Predictions of a model fitted to DFT for possibly hypothetical materials

[ML-HSE] Ba3ZnPt2O9 in P63/mmc: estimated Eg = 0.00 eV
[ML-r2SCAN with HSE06's shift] glassy tellurium lanthanum barium aluminum oxynitride (Te0.55La0.23Ba0.12Al0.1O1.247N0.312) (remark: a learned potential made the glass; this method failed a lab check): estimated optical gap E_opt from Tauc extrapolation = 3.28 eV
[ML-r2SCAN+rVV10] glassy Ni0.5Na0.21Sn0.2O0.09 (density 2.348 g/cm³) (remark: a learned potential made the glass): E-modulus = 68 GPa
[ML-r2SCAN+rVV10] Cs4H2IBr in Pmn21: hole effective mass mh* = 7.7 mₑ
[ML-r²SCAN] Cs2NaAl3F12 in R-3m: bulk modulus B = 50.5 GPa
[ML-r²SCAN] SrGa2Te4 in I422: ε_elec from r2SCAN = 8.2
[ML-r2SCAN with HSE06 band edges] NASICON-type RbSn2(PO4)3, antimony incorporated on the tin sublattice (remark: further charges may be stable): charge-state transition level (0/-) referenced to the VBM = 4.23 eV
[ML-r2SCAN with HSE06 band edges] Mg3ZnO4 in P4/mmm, Li on Mg's site (remark: further charges may be stable): charge-state transition level (0/-) referenced to the VBM = 0.57 eV